Surrogate-model predictions

compound & space group & case & functional & remark & result \\
\hline
m-ZrO2 & - & F at a site normally held by O adjacent to substitutional Ag on the Zr site & ML-HSE06 & shallow levels aren't counted & 0/-1 charge-state transition energy above the VBM 1.51 eV \\
wurtzite GaN & P63mc & interstitial Be next to interstitial Co & ML-predicted HSE06 & shallow levels aren't counted & ε(+3/+1) − E_V 2.8 eV \\
Hf0.5Zr0.5O2 in hafnia's polar orthorhombic form, with Hf and Zr in alternate (001) planes & - & Be at a Zr site paired with La in place of one Zr atom & ML-predicted HSE06 & shallow levels aren't counted & +1/0 charge-state transition energy above the VBM 0.77 eV \\
monoclinic HfO2 & - & tantalum replacing a hafnium atom next to a carbon atom at an interstitial site & ML-estimated HSE06 & shallow levels aren't counted & +5/+3 charge-state transition energy above the VBM 2.53 eV \\